Estimates for ideal, clean interfaces

| Compound | Method | Remark | Result |
|---|---|---|---|
| fluorite-type PtIn2(110)/cubic TiIr3(100) | ML-r2SCAN+rVV10 | - | work of interfacial separation 3.38 J/m2 |
| CuAu(101) on TiSi-ended Ti5Si3(0001) (Mn5Si3 structure) | ML-r2SCAN+rVV10 | this method has passed no lab check, and failed one on pairs that react | work of separation (WoS) 2.96 J/m2 |
| Pm-3m Ti3AlC(100) on Fm-3m LuS(100) | ML-r2SCAN+rVV10 | - | work of interfacial separation 1.99 J/m2 |
| platinum(111) on a calcium zirconate (001) (orthorhombic perovskite structure) substrate | ML-r2SCAN+rVV10 | this method failed a lab check: a work of adhesion's change between two substrates | work of separation (WoS) 1.41 J/m2 |
| cubic scandium monosulfide (100)/monoclinic cobalt monogermanide (100) | ML-r2SCAN+rVV10 | - | work of interfacial separation 1.76 J/m2 |
| orthorhombic chromium monoboride (021)/tetragonal yttrium phosphate (110) | ML-r2SCAN+rVV10 | this method failed a lab check: work of separation | work of interfacial separation 1.53 J/m2 |
| orthorhombic Zr2Se(010)/cubic niobium carbide (100) | ML-r2SCAN+rVV10 | - | work of interfacial separation 2.46 J/m2 |
| α-Al(111)/monoclinic Pt6Si5(001) | ML-r2SCAN+rVV10 | - | work of interfacial separation 2.97 J/m2 |
| orthorhombic dicobalt silicide (001)/monoclinic aluminum niobate (20-1) | ML-r2SCAN+rVV10 | this method failed a lab check: work of separation | work of interfacial separation 0.73 J/m2 |
| orthorhombic CaTi2O4(010)/bcc niobium(110) | ML-r2SCAN+rVV10 | - | work of interfacial separation 2.75 J/m2 |
| orthorhombic AuSn4(010)/cubic HfRu(100) | ML-r2SCAN+rVV10 | - | work of interfacial separation 3.75 J/m2 |
| Cmcm ScGe(001) on I4/mmm TiH2(101) | ML-r2SCAN+rVV10 | - | work of interfacial separation 1.77 J/m2 |
| P4/nmm CaHCl(001) on F-43m GaP(110) | ML-r2SCAN+rVV10 | - | work of interfacial separation 0.27 J/m2 |
| Fd-3m LiZn(100) on Fm-3m ThSe(100) | ML-r2SCAN+rVV10 | - | work of interfacial separation 1.13 J/m2 |
| tetragonal yttrium pyrogermanate (001)/tetragonal strontium hydride bromide (001) | ML-r2SCAN+rVV10 | - | work of interfacial separation 0.45 J/m2 |
| cubic Nb3Al2C(110)/fcc actinium(111) | ML-r2SCAN+rVV10 | - | work of interfacial separation 2.39 J/m2 |
| P63/mmc Ti2AlN(0001) on P63/mmc YSF(0001) | ML-r2SCAN+rVV10 | this method failed a lab check: work of separation | work of interfacial separation 1.44 J/m2 |
| cubic TbHg(100)/cubic Sc3InN(110) | ML-r2SCAN+rVV10 | - | work of interfacial separation 2.45 J/m2 |
| cubic PtSn2(110)/orthorhombic potassium triselenide (110) | ML-r2SCAN+rVV10 | this method failed a lab check: work of separation | work of interfacial separation 0.54 J/m2 |
| triclinic Bi4O7(010)/hexagonal cadmium selenide (11-20) | ML-r2SCAN+rVV10 | - | work of interfacial separation 0.67 J/m2 |
| P4/nmm InBi(001) on Fm-3m Rb2SnCl6(100) | ML-r2SCAN+rVV10 | this method failed a lab check: work of separation | work of interfacial separation 0.18 J/m2 |
| fcc gold(111)/B2 YAg(111) | ML-r2SCAN+rVV10 | - | work of interfacial separation 3.21 J/m2 |
| hexagonal ruthenium(0001)/monoclinic zinc metasilicate (100) | ML-r2SCAN+rVV10 | this method failed a lab check: work of separation | work of interfacial separation 1.38 J/m2 |
| tetragonal iron platinum (100)/cubic strontium sulfide (100) | ML-r2SCAN+rVV10 | this method failed a lab check: work of separation | work of interfacial separation 1.01 J/m2 |